Properties predicted by machine learning for possibly hypothetical materials

amorphous Si16Sb16Se68
functional: ML-HSE06 hybrid DFT
remark: a learned potential made the glass
predicted electronic gap not counting tail states: 2.30 eV

C18H18F4 in P-1
functional: ML-r2SCAN+rVV10
predicted E_gap: 3.64 eV

Rh(111)–LaScO3(010) (orthorhombic perovskite structure) interface
functional: ML-r2SCAN+rVV10
remark: this method failed a lab check
W_sep: 1.52 J m-2

Li2YSiN3 in C2/m, monoclinic
functional: ML-r2SCAN meta-GGA
electron effective mass m*: 0.93 m_e

ML ZrSe2 supported on Cu3Au(111)
functional: ML-r2SCAN+rVV10 with HSE06 band edges
remark: this method failed a lab check
electron barrier height: 0.23 eV

Ti9Ge7 in P312, trigonal, (0001)-oriented surface
functional: ML-r2SCAN meta-GGA
*H2O adsorption energy ΔE from r2SCAN: -1.31 eV

melt-quenched amorphous 65Al2O3-35Sc2O3 (mol%)
functional: ML-r2SCAN with HSE06's shift
remark: a learned potential made the glass; this method failed a lab check
predicted Tauc band gap: 5.82 eV

GaN(000-1)–HfSi2 interface
functional: ML-r2SCAN meta-GGA
interface energy per unit area: 0.18 J m-2

Fm-3m TaN(100) on Fm-3m Ca(100)
functional: ML-r2SCAN+rVV10
remark: this method failed a lab check
W_sep: 1.40 J m-2

KNaMg2P2 in P4mm
functional: ML-r2SCAN meta-GGA
E_form: -0.77 eV atom⁻¹

La0.5Bi0.5ScO3/LaAl0.5Sc0.5O3 on Ba0.5Pb0.5HfO3(001)
functional: an ML model of a dielectric-dependent hybrid+SOC
remark: this method failed a lab check
barrier height for electrons going from the first layer to the second layer: 1.55 eV

InSb0.375P0.625/Al0.4375In0.5625P heterostructure on AlP0.125Sb0.875(110)
functional: ML-HSE06+SOC
remark: this method failed a lab check
barrier height for holes going from the first layer to the second layer: 0.56 eV

CuV2O6 in P21
functional: ML-r2SCAN meta-GGA
electron effective mass m*: 6.7 m_e

ordered Mg0.5Zn0.5F2 in I41/a, tetragonal, magnesium vacancy (V_Mg), in the growth limit that most favours this defect
functional: ML-r2SCAN with HSE06 band edges
remark: further charges may be stable
defect formation energy E^f for a mid-gap Fermi level: -0.37 eV

CaCe2ThN4 in Imma, orthorhombic
functional: ML-HSE06 hybrid DFT
predicted E_gap: 0.00 eV

NaNb0.75Ta0.25O3/PbHfO3 heterostructure on Ba0.5Sr0.5TiO3(001)
functional: an ML model of a dielectric-dependent hybrid+SOC
remark: this method failed a lab check
barrier height for holes going from the first layer to the second layer: -0.78 eV

GaFe4GeIrPt8 in Amm2
functional: ML-r2SCAN meta-GGA
plasma frequency: 3.66 eV

Ca2GaMoO6 in I4/mmm, tetragonal
functional: ML-r2SCAN+U
remark: without LO-TO splitting
maximum zone-center phonon frequency (no LO-TO splitting): 828 cm^-1

chromium dichloride in P-62c, hexagonal
functional: ML-r2SCAN+U+rVV10 and HSE06
ε_∞: 3.29

CdZnTe2(110)–α-FeSi2 interface
functional: ML-r2SCAN meta-GGA
interface energy per unit area: 1.82 J m-2

melt-quenched amorphous 66.7SiO2-13Al2O3-20.3TeO2 (mol%)
functional: ML-r2SCAN+rVV10
remark: a learned potential made the glass
per-atom formation energy: -2.66 eV atom⁻¹

Fr3CeTi2P2O11 in Pmm2, orthorhombic
functional: ML-HSE06 hybrid DFT
ε_∞: 3.24

a-Al2O3–IrZr interface
functional: ML-r2SCAN meta-GGA
remark: a learned potential made the glass; this method failed a lab check
effective work function (EWF): 3.75 eV

Mg3V24ZnW12 in P4/mmm, tetragonal
functional: ML-r2SCAN meta-GGA
plasma frequency: 2.85 eV

Zr3AlGa3 in Cmcm, (010) surface
functional: ML-r2SCAN meta-GGA
WF: 3.67 eV

Ti4Al2N in P-3m1, trigonal
functional: ML-r2SCAN meta-GGA
predicted E_gap: 0.00 eV

monolayer MoSe2 on NbN(100)
functional: ML-r2SCAN+rVV10
unrelaxed work of adhesion: 1.05 J m-2

Rb2TiWO6 in Fm-3m, cubic
functional: ML-r2SCAN meta-GGA
predicted E_gap: 1.96 eV

In0.3125Ga0.6875P/In0.875Ga0.125As0.8125P0.1875 on InP(001)
functional: ML-HSE06+SOC
remark: this method failed a lab check
barrier height for holes going from the first layer to the second layer: -0.18 eV

Y3Zn2Ca4 in C2/m
functional: ML-r2SCAN meta-GGA
G: 17.5 GPa

MnAl7Co4H24 in R3m, rhombohedral
functional: ML-DFT (PBEsol)
K_0: 82 GPa

AlZr6N4 in C2221, orthorhombic
functional: ML-r2SCAN+rVV10
G: 112 GPa